Estimated by a model fitted to DFT

Compound	Theory	Remark	Work of separation W_sep [J/m²]
PdCu3(111) with a LuS(100) overlayer	ML-estimated r2SCAN+rVV10	-	2.2
GdAlO3(110) with a NbAu2(10-10) overlayer	ML-estimated r2SCAN+rVV10	this method failed a lab check: work of separation	2.6
NdPO4(001) with a cubic ZrO2(111) overlayer	ML-estimated r2SCAN+rVV10	-	1.4
ScAlN2(010) [wurtzite (10-10)] with a TmAu(100) overlayer	ML-estimated r2SCAN+rVV10	this method failed a lab check: work of separation	2.2
Ba2BiSbO6(10-14) with a Sn(100) overlayer	ML-estimated r2SCAN+rVV10	this method failed a lab check: work of separation	0.8
Gd2BiO2(101) with a TiSi2(111) [Fddd] overlayer	ML-estimated r2SCAN+rVV10	-	1.3
BaAgSb(0001) with a SiO2(101) [I-42d] overlayer	ML-estimated r2SCAN+rVV10	-	1.7
P4/mmm TiAlN2(001) [rock salt (100)] on Pm-3m Sc3InN(100)	ML-estimated r2SCAN+rVV10	-	2.3
Th(110) with a VB2(10-12) overlayer	ML-estimated r2SCAN+rVV10	-	3.5
NbRu(110) with a V2GaC(0001) overlayer	ML-estimated r2SCAN+rVV10	-	5.3
ZnV2O6(201) with a BiGaO3(001) overlayer	ML-estimated r2SCAN+rVV10	-	0.9
bcc W(100) with a WB(112) overlayer	ML-estimated r2SCAN+rVV10	-	6.1